Learned estimates of DFT results for possibly hypothetical materials (not calculations).

When Hf4FeCoSi6Rh8 [P4/mmm] is calculated with ML-r2SCAN, the free-carrier plasma frequency is 2.56 eV.

When Ag$_4$Mg$_5$Ti$_2$ [Pc, monoclinic] is calculated with ML-r2SCAN, the free-carrier plasma frequency is 2.80 eV.

We ran ML-r2SCAN on Fe6RhAl [P4/mmm] and found that its free-carrier plasma frequency is 5.04 eV.

We ran ML-r2SCAN on Al$_5$Pd$_6$Cr [Immm, orthorhombic] and found that its free-carrier plasma frequency is 4.25 eV.

We ran ML-r2SCAN on Ru$_3$Ti$_2$Sc [P2$_1$, monoclinic] and found that its free-carrier plasma frequency is 4.75 eV.

We ran ML-r2SCAN on Ir$_8$Ag$_4$Sc$_7$Mg$_4$ [P$\bar{3}$m1, trigonal] and found that its free-carrier plasma frequency is 3.46 eV.

We ran ML-r2SCAN on Cu$_4$NiHf [F$\bar{4}$3m, cubic] and found that its free-carrier plasma frequency is 3.08 eV.

When Bi$_2$SrSb [C2/m, monoclinic] is calculated with ML-r2SCAN+rVV10, the free-carrier plasma frequency is 4.27 eV.

We ran ML-r2SCAN on ZnCu$_3$Ir$_4$ [I4/mmm, tetragonal] and found that its free-carrier plasma frequency is 5.11 eV.

When Ru3P4 [Pnma] is calculated with ML-r2SCAN+rVV10, the free-carrier plasma frequency is 1.99 eV.

When Pd$_2$CaO$_4$ [I4$_1$/a, tetragonal] is calculated with ML-r2SCAN, the free-carrier plasma frequency is 2.20 eV.

When Co$_3$HfSc$_2$ [P4/mmm, tetragonal] is calculated with ML-r2SCAN, the free-carrier plasma frequency is 4.31 eV.

When CeZr4Pd5 [P4/mmm] is calculated with ML-r2SCAN, the free-carrier plasma frequency is 4.38 eV.

When In$_4$CaLiSi$_3$ [Pbam, orthorhombic] is calculated with ML-r2SCAN, the free-carrier plasma frequency is 3.61 eV.

When Bi$_4$Ca$_{12}$N$_3$S [Im$\bar{3}$m, cubic] is calculated with ML-r2SCAN+rVV10, the free-carrier plasma frequency is 2.12 eV.

We ran ML-r2SCAN+rVV10 on Pd$_3$Sn$_2$Cu$_4$Zr$_9$ [Fmm2, orthorhombic] and found that its free-carrier plasma frequency is 2.14 eV.

When TaV2O4S2 [P3m1] is calculated with ML-r2SCAN+rVV10, the free-carrier plasma frequency is 1.00 eV.

We ran ML-r2SCAN on InAu$_4$Ca [Cmcm, orthorhombic] and found that its free-carrier plasma frequency is 5.17 eV.

When Ta$_4$B$_5$Al [P4/mmm, tetragonal] is calculated with ML-r2SCAN, the free-carrier plasma frequency is 4.77 eV.

We ran ML-r2SCAN on Pd$_2$Ag$_3$Cu$_8$Mg$_5$Hf$_2$ [P4$_2$/n, tetragonal] and found that its free-carrier plasma frequency is 4.22 eV.

When Sr8Pd2P [C2/m] is calculated with ML-r2SCAN+rVV10, the free-carrier plasma frequency is 1.86 eV.

We ran ML-r2SCAN on Au$_4$AgBa$_2$Si$_3$ [P$\bar{4}$m2, tetragonal] and found that its free-carrier plasma frequency is 4.10 eV.

When Ac$_3$Ca [P6$_3$/mmc, hexagonal] is calculated with ML-r2SCAN, the free-carrier plasma frequency is 2.34 eV.

When Zn$_{20}$Cr$_2$Na [Fd$\bar{3}$m, cubic] is calculated with ML-r2SCAN, the free-carrier plasma frequency is 3.14 eV.